Machine-learning estimates, not calculations

[ML-predicted HSE] monoclinic HfO2 in P21/c, C on O's site next to Na on Hf's site (remark: shallow levels aren't counted): transition level above valence band (-1/-2) = 3.73 eV